| Formula | Theory | Remark | Energy of formation from the elements [eV/atom] |
|---|---|---|---|
| non-crystalline Si-H-Co (34 at.% H and 21 at.% Co, balance Si, 1.761 g/cm3) | ML-r²SCAN+rVV10 | a learned potential made the glass | 0.03 |
| non-crystalline Sb-Ge-Te (38 at.% Ge and 21 at.% Te, balance Sb) | ML-r²SCAN+rVV10 | a learned potential made the glass | 0.12 |
| amorphous Si42Mo40La18 oxide | ML-r²SCAN+rVV10 | a learned potential made the glass | -2.82 |
| amorphous La74Si26 oxide | ML-r²SCAN+rVV10 | a learned potential made the glass | -3.59 |
| amorphous Ta66Ti28Ba6 oxide | ML-r²SCAN+rVV10 | a learned potential made the glass | -3.13 |
| non-crystalline strontium hafnium tantalum oxide (Sr<sub>0.56</sub>Hf<sub>0.39</sub>Ta<sub>0.05</sub>O<sub>1.465</sub>) | ML-r²SCAN+rVV10 | a learned potential made the glass | -3.44 |
| glassy 43.9Nb2O5–40.3TiO2–15.8WO3 (mol%) | ML-r²SCAN+rVV10 | a learned potential made the glass | -2.87 |
| non-crystalline barium aluminum tellurium oxide (Ba<sub>0.5</sub>Al<sub>0.32</sub>Te<sub>0.18</sub>O<sub>1.34</sub>) | ML-r²SCAN+rVV10 | a learned potential made the glass | -2.82 |
| non-crystalline HfAlLaON (18.3 at.% Hf, 14 at.% Al, 11.4 at.% La, 19.7 at.% O and 36.6 at.% N) | ML-r²SCAN+rVV10 | a learned potential made the glass | -2.25 |
| non-crystalline aluminum yttrium hafnium oxide (Al<sub>0.44</sub>Y<sub>0.41</sub>Hf<sub>0.15</sub>O<sub>1.575</sub>) | ML-r²SCAN+rVV10 | a learned potential made the glass | -3.59 |
| non-crystalline AlSiON (20.1 at.% Al, 19.3 at.% Si, 44.2 at.% O and 16.4 at.% N) | ML-r²SCAN+rVV10 | a learned potential made the glass | -2.50 |
| amorphous La44Ni56 | ML-r²SCAN | a learned potential made the glass | -0.26 |
| non-crystalline W-O-Hf (24 at.% O and 16 at.% Hf, balance W) | ML-r²SCAN | a learned potential made the glass | -0.46 |
| non-crystalline As-Fe-Ge-S (28 at.% Fe, 27 at.% Ge and 16 at.% S, balance As) | ML-r²SCAN+rVV10 | a learned potential made the glass | -0.05 |
| amorphous Sb23Ge9In68 | ML-r²SCAN+rVV10 | a learned potential made the glass | 0.05 |
| non-crystalline silicon germanium phosphorus oxide (Si<sub>0.58</sub>Ge<sub>0.3</sub>P<sub>0.12</sub>O<sub>2.06</sub>) | ML-r²SCAN+rVV10 | a learned potential made the glass | -2.50 |
| amorphous Zn54In30Si16 oxide | ML-r²SCAN+rVV10 | a learned potential made the glass | -1.91 |
| non-crystalline SiYMgON (36.8 at.% Si, 2.5 at.% Y, 1.6 at.% Mg, 19.5 at.% O and 39.6 at.% N) | ML-r²SCAN+rVV10 | a learned potential made the glass | -1.68 |
| amorphous Ru50Y20B30 | ML-r²SCAN | a learned potential made the glass | -0.27 |
| amorphous As75Na10S15 | ML-r²SCAN+rVV10 | a learned potential made the glass | -0.05 |
| a-La-Ge-As (33 at.% Ge and 5 at.% As, balance La) | ML-r²SCAN+rVV10 | a learned potential made the glass | -0.69 |
| non-crystalline aluminum titanium silicon oxide (Al<sub>0.68</sub>Ti<sub>0.17</sub>Si<sub>0.15</sub>O<sub>1.66</sub>) | ML-r²SCAN+rVV10 | a learned potential made the glass | -3.19 |
| amorphous Ba56Zr28In16 oxide | ML-r²SCAN+rVV10 | a learned potential made the glass | -3.08 |
| non-crystalline Al-Si-Ti-O (cation ratio Al:Si:Ti = 88:9:3) | ML-r²SCAN+rVV10 | a learned potential made the glass | -3.19 |
| amorphous Sn51Ti40Zn9 oxide | ML-r²SCAN+rVV10 | a learned potential made the glass | -2.39 |
| amorphous Ta59Ti21Nb13La7 oxide | ML-r²SCAN+rVV10 | a learned potential made the glass | -3.11 |
| a-Ni-B-W-Ta (21 at.% B, 10 at.% W and 4 at.% Ta, balance Ni) | ML-r²SCAN | a learned potential made the glass | -0.08 |
| glassy 63TiO2–19.9Al2O3–17.1Ta2O5 (mol%) | ML-r²SCAN+rVV10 | a learned potential made the glass | -3.19 |
| non-crystalline indium yttrium gallium silicon oxide (In<sub>0.66</sub>Y<sub>0.19</sub>Ga<sub>0.1</sub>Si<sub>0.05</sub>O<sub>1.525</sub>) | ML-r²SCAN+rVV10 | a learned potential made the glass | -2.26 |
| a-Fe-Zr-Co (10 at.% Zr and 6 at.% Co, balance Fe) | ML-r²SCAN | a learned potential made the glass | 0.08 |
| non-crystalline strontium magnesium sodium silicon oxide (Sr<sub>0.36</sub>Mg<sub>0.24</sub>Na<sub>0.2</sub>Si<sub>0.2</sub>O<sub>1.1</sub>) | ML-r²SCAN+rVV10 | a learned potential made the glass | -2.94 |
| non-crystalline HfPbAlON (33.5 at.% Hf, 5.9 at.% Pb, 2.5 at.% Al, 20.9 at.% O and 37.2 at.% N) | ML-r²SCAN+rVV10 | a learned potential made the glass | -2.23 |